Estimates for ideal, clean interfaces

Crystal  Theory  Remark  Work of separation [J/m²]
cubic LaB6(111) covered by CsCl-type TbZn(100)  ML-r2SCAN+rVV10  -  2.42
rhombohedral RbTmO2(0001) covered by cubic PbS(100)  ML-r2SCAN+rVV10  -  0.28
orthorhombic SrRuO3(100) covered by bcc Ta(110)  ML-r2SCAN+rVV10  -  3.57
Pm-3m NdCd(100) on P63/mmc Zr(0001)  ML-r2SCAN+rVV10  -  2.72
cubic ThN(100) covered by cubic TaIr3(100)  ML-r2SCAN+rVV10  -  3.54
antifluorite Rh2P(111) covered by hexagonal Ti2GaC(0001)  ML-r2SCAN+rVV10  -  4.44
Sb(0001) on IrO2(101) (rutile structure)  ML-r2SCAN+rVV10  this method has passed no lab check, and failed one on pairs that react  1.05
Pa-3 PdAs2(110) on I4/mcm Ta2B(001)  ML-r2SCAN+rVV10  -  3.43
cubic CsAu(110) covered by tetragonal WB(001)  ML-r2SCAN+rVV10  this method failed a lab check: work of separation  1.11
tetragonal BiOCl(001) covered by orthorhombic BiTi8O7(010)  ML-r2SCAN+rVV10  this method failed a lab check: work of separation  0.59
orthorhombic Mg2SiO4(100) covered by monoclinic TiO(001)  ML-r2SCAN+rVV10  this method failed a lab check: work of separation  1.48
rhombohedral BiAlO3(11-20) covered by cubic RuAl(110)  ML-r2SCAN+rVV10  this method failed a lab check: work of separation  2.65
cubic PbS(100) covered by orthorhombic PdSe2(001)  ML-r2SCAN+rVV10  -  0.45
cubic GaSb(110) covered by hexagonal Co(10-10)  ML-r2SCAN+rVV10  this method failed a lab check: work of separation  2.06
orthorhombic PdSi(101) covered by tetragonal Hf2Si(211)  ML-r2SCAN+rVV10  -  3.18
trigonal Pr2O3(0001) covered by hexagonal ZnS(0001)A [4H polytype]  ML-r2SCAN+rVV10  -  1
orthorhombic CaB2O4(001) covered by monoclinic As2S3(010)  ML-r2SCAN+rVV10  -  0.33
monoclinic Ta2O5(100) covered by rhombohedral MoS2(0001)  ML-r2SCAN+rVV10  -  0.4
cubic ScSe(100) covered by CsCl-type PrHg(110)  ML-r2SCAN+rVV10  -  1.1
cubic SrTl(111) covered by cubic ScSb(100)  ML-r2SCAN+rVV10  -  1.04
perovskite YScO3(001) covered by rutile IrO2(100)  ML-r2SCAN+rVV10  this method failed a lab check: work of separation  3.58
orthorhombic ZrGe2(021) covered by cubic Fe(100)  ML-r2SCAN+rVV10  -  3.09
R-3c Al2O3(0001) on P63mc CdBr2(0001)  ML-r2SCAN+rVV10  -  0.34
rhombohedral KBrO3(11-20) covered by cubic TaN(100)  ML-r2SCAN+rVV10  this method failed a lab check: work of separation  3.92